Estimates for ideal, clean interfaces

ML-predicted r2SCAN+rVV10 gives monoclinic tantalum trisulfide (10-1) on top of orthorhombic Nb2B3(010) a work of separation per unit area of 2.49 J/m². ML-predicted r2SCAN+rVV10 gives orthorhombic V3B4(112) on top of cubic strontium zirconate (100) (remark: this method failed a lab check: work of separation) a work of separation per unit area of 1.39 J/m². ML-predicted r2SCAN+rVV10 gives hexagonal zirconium(10-10) on top of hexagonal niobium gallium carbide (10-10) a work of separation per unit area of 3.12 J/m². ML-predicted r2SCAN+rVV10 predicts that a platinum(111)/TaN-terminated ditantalum nitride (11−21) stack (remark: this method has passed no lab check, and failed one on pairs that react) has an interface separation energy of 5.04 J/m². ML-predicted r2SCAN+rVV10 predicts that hexagonal magnesium(0001) on top of cubic TaIr3(110) has a work of separation per unit area of 3.96 J/m². ML-predicted r2SCAN+rVV10 gives tetragonal silver zinc tin sulfide (110) on top of tetragonal barium titanate (100) a work of separation per unit area of 0.53 J/m². ML-predicted r2SCAN+rVV10 predicts that cubic TmTl(100) on top of hexagonal molybdenum monocarbide (11-20) has a work of separation per unit area of 3.5 J/m². ML-predicted r2SCAN+rVV10 predicts that cubic PrHg(110) on top of tetragonal bismuth oxyselenide (101) (remark: this method failed a lab check: work of separation) has a work of separation per unit area of 1.8 J/m². ML-predicted r2SCAN+rVV10 predicts that R-3m PtCoO2(01-12) on R32 Ni3Se2(01-12) has a work of separation per unit area of 1.33 J/m². ML-predicted r2SCAN+rVV10 predicts that cubic potassium hexachlorostannate (111) on top of tetragonal terbium phosphate (100) has a work of separation per unit area of 0.55 J/m². ML-predicted r2SCAN+rVV10 gives cubic trichromium silicide (111) on top of hexagonal Ta2GaC(0001) a work of separation per unit area of 5.74 J/m². ML-predicted r2SCAN+rVV10 predicts that tetragonal NbPd3(001) on top of tetragonal VNi3(001) has a work of separation per unit area of 5.04 J/m². ML-predicted r2SCAN+rVV10 predicts that hexagonal BaAg5(0001) on top of hexagonal chromium aluminum carbide (0001) has a work of separation per unit area of 3 J/m². ML-predicted r2SCAN+rVV10 predicts that rhombohedral Ti8C5(0001) on top of cubic LuIr2(111) has a work of separation per unit area of 5.62 J/m². ML-predicted r2SCAN+rVV10 gives cubic HoRh(111) on top of hexagonal AlTi4N3(0001) a work of separation per unit area of 4.04 J/m². ML-predicted r2SCAN+rVV10 predicts that hexagonal dysprosium(0001) on top of orthorhombic Ag3Sn(001) has a work of separation per unit area of 2.49 J/m². ML-predicted r2SCAN+rVV10 predicts that tantalum nitride (10-10) [P-62m] on top of cubic scandium antimonide (100) has a work of separation per unit area of 2.43 J/m². ML-predicted r2SCAN+rVV10 gives orthorhombic nickel germanide (101) on top of monoclinic lanthanum oxyorthosilicate (100) (remark: this method failed a lab check: work of separation) a work of separation per unit area of 0.99 J/m². ML-predicted r2SCAN+rVV10 predicts that Fm-3m Rh2P(100) on P-6m2 WC(10-10) has a work of separation per unit area of 5.09 J/m². ML-predicted r2SCAN+rVV10 gives cubic lanthanum(111) on top of rhombohedral zinc metagermanate (0001) (remark: this method failed a lab check: work of separation) a work of separation per unit area of 2.21 J/m². ML-predicted r2SCAN+rVV10 predicts that P63mc AlN(10-10) on Fm-3m TmN(100) has a work of separation per unit area of 1.67 J/m². ML-predicted r2SCAN+rVV10 predicts that tetragonal Nb3Si2(100) on top of cubic HoRh(110) has a work of separation per unit area of 3.3 J/m². ML-predicted r2SCAN+rVV10 predicts that cubic silver(111) on top of cubic YIr2(100) has a work of separation per unit area of 2.54 J/m². ML-predicted r2SCAN+rVV10 predicts that TiN(001) on TiB(101) (FeB structure) (remark: this method has passed no lab check, and failed one on pairs that react) has an interface separation energy of 2.57 J/m².